Machine-learning estimates, not calculations

Compound & Method & Remark & Work of separation [J/m²] \\
\hline
Nb3Al2C (110) (P4132) grown on Nb3Se4 (10-10) (P63/m) & ML-r²SCAN+rVV10 & - & 2.2 \\
PtIn2 (110) (Fm-3m) grown on YAlO3 (100) (Pnma) & ML-r²SCAN+rVV10 & this method failed a lab check: work of separation & 0.9 \\
NiSi2 (111) (Fm-3m) grown on Ti4O5 (101) (I4/m) & ML-r²SCAN+rVV10 & - & 3.3 \\
Nb4AlC3 (0001) (P63/mmc) grown on Ni (111) (Fm-3m) & ML-r²SCAN+rVV10 & - & 5 \\
Fm-3m Au(100) on P42/mnm TaO2(110) & ML-r²SCAN+rVV10 & - & 1.4 \\
P42/mnm Ti2N(110) on P63/mmc Sr(0001) & ML-r²SCAN+rVV10 & - & 1.6 \\
W (100) (Pm-3n) grown on V (110) (Im-3m) & ML-r²SCAN+rVV10 & - & 6 \\
Co (111) (Fm-3m) grown on TeO2 (101) (P41212) & ML-r²SCAN+rVV10 & this method failed a lab check: work of separation & 1.5 \\
FeNi3 (111) (Pm-3m) grown on Ca2ZnN2 (001) (I4/mmm) & ML-r²SCAN+rVV10 & this method failed a lab check: work of separation & 1.1 \\
Ca2Ge (001) (Pnma) grown on InPO4 (010) (Cmcm) & ML-r²SCAN+rVV10 & - & 1.9 \\
MoC (10-10) (P-6m2) grown on HfZrO4 (110) (P-1) [baddeleyite (110)] & ML-r²SCAN+rVV10 & this method failed a lab check: work of separation & 1.4 \\
F-43m YNiSb(110) on Fm-3m CaF2(110) & ML-r²SCAN+rVV10 & - & 0.9 \\
Ni2B (110) (I4/mcm) grown on Cu2ZnGeS4 (001) (I-42m) & ML-r²SCAN+rVV10 & this method failed a lab check: work of separation & 2 \\
Ag2SiS3 (001) (P21/c) grown on Ca2Si (100) (Pnma) & ML-r²SCAN+rVV10 & - & 1.7 \\
RuB2 (001) (Pmmn) grown on MoS2 (0001) (R3m) & ML-r²SCAN+rVV10 & this method failed a lab check: work of separation & 1.5 \\
Pnnm PtGe2(010) on Fd-3m SrPd2(110) & ML-r²SCAN+rVV10 & - & 2.3 \\
SrMg (100) (Pm-3m) grown on Ti2N (110) (P42/mnm) & ML-r²SCAN+rVV10 & - & 2.2 \\
SnNb2O6 (100) (C2/c) grown on MoSe2 (0001) (P63/mmc) & ML-r²SCAN+rVV10 & - & 0.2 \\
HfRu (111) (Pm-3m) grown on ScAs (100) (Fm-3m) & ML-r²SCAN+rVV10 & - & 2.7 \\
Fm-3m ScS(100) on Im-3m Mo(111) & ML-r²SCAN+rVV10 & - & 2.5 \\
Ta2N (0001) (P-31m) grown on RbPrSe2 (10-14) (R-3m) & ML-r²SCAN+rVV10 & this method failed a lab check: work of separation & 1.5 \\
Imma BaAg2(011) on F-43m InP(110) & ML-r²SCAN+rVV10 & this method failed a lab check: work of separation & 1.1 \\
Cmcm HfGe2(010) on R-3m BaTiF6(01-12) & ML-r²SCAN+rVV10 & this method failed a lab check: work of separation & 0.8 \\
R-3c Al6Ge5(10-11) on R-3 CaPtF6(01-12) & ML-r²SCAN+rVV10 & - & 3.2 \\
AuBr (001) (P42/ncm) grown on BaTiO3 (100) (P4mm) & ML-r²SCAN+rVV10 & - & 0.5 \\
VTc (100) (Pm-3m) grown on CrO2 (110) (P42/mnm) & ML-r²SCAN+rVV10 & - & 4.8 \\
Pm-3m ErMg(110) on Pm-3m SrZrO3(110) & ML-r²SCAN+rVV10 & this method failed a lab check: work of separation & 1.8 \\
Li (111) (Im-3m) grown on Mg (0001) (P63/mmc) & ML-r²SCAN+rVV10 & - & 1.1 \\
Ni3Ge (111) (Pm-3m) grown on BaMg2P2 (0001) (P-3m1) & ML-r²SCAN+rVV10 & this method failed a lab check: work of separation & 1.6 \\
Ti5Te4 (110) (I4/m) grown on ScGe2 (001) (Cmcm) & ML-r²SCAN+rVV10 & - & 1.4 \\
Ta (100) (Im-3m) grown on ZrTe (11-20) (P-6m2) & ML-r²SCAN+rVV10 & - & 2.6 \\
Im-3m V(100) on P21/m TaS3(10-1) & ML-r²SCAN+rVV10 & - & 3.4 \\